Predictions of a model fitted to DFT for known or invented materials

At the ML-r2SCAN level, Zn2SiTe4 in I-42m shows a largest shear thickness coupling k2 of 0.1 %.
At the ML-r²SCAN+U and HSE06 level, hafnium zirconium oxide (HfZr2O6) in Cm shows a largest shear thickness coupling k2 of 9.1 %.
According to ML-r2SCAN, calcium yttrium protactinium oxide (Ca2YPaO6) in R3 has a largest shear thickness coupling k2 of 3.9 %.
At the ML-r²SCAN+U and HSE06 level, Cs2VOF6 in R3c shows a largest shear thickness coupling k2 of 2.2 %.
At the ML-r²SCAN+rVV10 and r²SCAN level, magnesium aluminum zinc selenide (MgAl4Zn2Se9) in P21 shows a largest shear thickness coupling k2 of 0.5 %.
At the ML-r2SCAN level, yttrium palladium antimonide (YPdSb) in F-43m shows a largest shear thickness coupling k2 of 0.9 %.
At the ML-r²SCAN+rVV10 and r²SCAN level, AgGaSnS4 in P1 shows a largest shear thickness coupling k2 of 4.3 %.
According to ML-r2SCAN, HoGa3(LaO3)4 in R32 has a largest shear thickness coupling k2 of 1.1 %.
At the ML-r2SCAN level, SrZnH4 in Cmc21 shows a largest shear thickness coupling k2 of 9.2 %.
At the ML-r2SCAN level, Ba2SbN3 in Cmc21 shows a largest shear thickness coupling k2 of 10.0 %.
At the ML-r2SCAN level, BaAl2(PO4)2F2 in P3m1 shows a largest shear thickness coupling k2 of 2.8 %.
According to ML-r²SCAN+rVV10 and r²SCAN, Al4Sb3As in I-42m has a largest shear thickness coupling k2 of 0.2 %.
According to ML-r2SCAN, silver zinc indium selenide (AgZn2InSe4) in I-42m has a largest shear thickness coupling k2 of 0.5 %.
According to ML-r2SCAN, Cd3As2S8 in P-4n2 has a largest shear thickness coupling k2 of 1.6 %.
At the ML-r²SCAN+rVV10 and r²SCAN level, BaAu2SiSe2S2 in C2 shows a largest shear thickness coupling k2 of 3.1 %.
At the ML-r2SCAN level, BAsO4 in I-4 shows a largest shear thickness coupling k2 of 4.4 %.
According to ML-r²SCAN+rVV10 and r²SCAN, magnesium cadmium selenide (Mg4CdSe5) in P3m1 has a largest shear thickness coupling k2 of 6.4 %.
At the ML-r2SCAN level, lithium thiophosphate in I-42m shows a largest shear thickness coupling k2 of 6.3 %.
According to ML-r2SCAN, BaCa3Mg8Mo4N16 in Pmn21 has a largest shear thickness coupling k2 of 4.3 %.
According to ML-r²SCAN+rVV10 and r²SCAN, Ga5Bi5Sb6Te6 in Pmm2 has a largest shear thickness coupling k2 of 0.8 %.
According to ML-r²SCAN+rVV10 and r²SCAN, Ca2SiTe4 in Ama2 has a largest shear thickness coupling k2 of 17.5 %.
At the ML-r2SCAN level, zinc rhenium nitride (Zn5Re2N8) in I-4m2 shows a largest shear thickness coupling k2 of 0.7 %.
At the ML-r²SCAN+rVV10 and r²SCAN level, MoWSe2O2 in P63mc shows a largest shear thickness coupling k2 of 0.3 %.
At the ML-r²SCAN+rVV10 and r²SCAN level, yttrium gallium sulfide (Y3GaS6) in Cmc21 shows a largest shear thickness coupling k2 of 0.2 %.
At the ML-r²SCAN+rVV10 and r²SCAN level, Zn4SSe3 in R3m shows a largest shear thickness coupling k2 of 0.0 %.
At the ML-r²SCAN+rVV10 and r²SCAN level, Gd4Ga8Sn3Sb6O3 in P1 shows a largest shear thickness coupling k2 of 2.0 %.
At the ML-r2SCAN level, K3NbO2(SO4)2 in P21 shows a largest shear thickness coupling k2 of 1.2 %.
According to ML-r²SCAN+U and HSE06, B3FeO6 in Cmc21 has a largest shear thickness coupling k2 of 1.9 %.
At the ML-r2SCAN level, titanium manganese cobalt silicide (TiMnCoSi) in F-43m shows a largest shear thickness coupling k2 of 0.5 %.
According to ML-r²SCAN+U and HSE06, strontium chromium tin oxide (Sr3Cr2SnO9) in P1 has a largest shear thickness coupling k2 of 1.4 %.
At the ML-r2SCAN level, Cd2GeSiP4 in I-4 shows a largest shear thickness coupling k2 of 0.3 %.
According to ML-r²SCAN and HSE06, Ca2ZnSi2O7 in P-421m has a largest shear thickness coupling k2 of 0.6 %.